Surrogate-model predictions

estimated HSE06 run on 4H-SiC (space group P63mc), Sn on Si's site next to interstitial Co (remark: shallow levels aren't counted) finished: (+/0) donor level above the valence band = 2.42 eV
estimated HSE06 run on θ-Al2O3 (space group C2/m), C on O's site next to Se on O's site (remark: shallow levels aren't counted) finished: (0/-) acceptor level above the valence band = 4.27 eV
ML-estimated HSE06 run on aluminum nitride, K–Ca complex (K_Al–Ca_Al) (remark: shallow levels aren't counted) finished: (2-/3-) triple acceptor level above the valence band = 2.64 eV
ML-estimated HSE06 run on gallium nitride, O–Cd complex (O_i–Cd_Ga) (remark: shallow levels aren't counted) finished: (-/3-) transition level above the valence band = 3.01 eV
ML-predicted HSE06 run on silicon, N–Cr complex (N_i–Cr_i) (remark: shallow levels aren't counted) finished: (+/0) donor level above the valence band = 0.42 eV
surrogate HSE06 run on magnesium oxide, Te–Al complex (Te_O–Al_Mg) (remark: shallow levels aren't counted) finished: (2+/+) double donor level above the valence band = 1.06 eV
estimated HSE06 run on wurtzite ZnO (space group P63mc), C on O's site next to F on O's site (remark: shallow levels aren't counted) finished: (5+/3+) transition level above the valence band = 0.01 eV
ML-HSE06 run on zinc-blende GaP (space group F-43m), Ba on Ga's site next to Mg on Ga's site (remark: shallow levels aren't counted) finished: (0/-) acceptor level above the valence band = 0.58 eV
ML-estimated HSE06 run on monoclinic ZrO2 (space group P21/c), Li on Zr's site next to Sc on Zr's site (remark: shallow levels aren't counted) finished: (2-/4-) transition level above the valence band = 2.02 eV
ML-estimated HSE06 run on alpha-quartz SiO2 (space group P3221), I on O's site next to O on Si's site (remark: shallow levels aren't counted) finished: (+/0) donor level above the valence band = 3.39 eV
ML-HSE06 run on rutile germania (space group No. 136), Te–S complex (Te_O–S_O) (remark: shallow levels aren't counted) finished: (6+/4+) transition level above the valence band = 0 eV
ML-HSE06 run on rutile tin dioxide, Si–N complex (Si_Sn–N_O) (remark: shallow levels aren't counted) finished: (0/-) acceptor level above the valence band = 2.73 eV